1. PbCr₂O₄ in #1: ML-HSE06 hybrid DFT calculated density 6.76 g/cc
2. Hf15Zr22As40 in R-3m: ML-r2SCAN meta-GGA calculated density 8.21 g/cc
3. Na₂La₇ in #164: ML-r2SCAN meta-GGA calculated density 4.83 g/cc
4. NiGa₂Sb₃ in #123: ML-r²SCAN+rVV10 calculated density 6.94 g/cc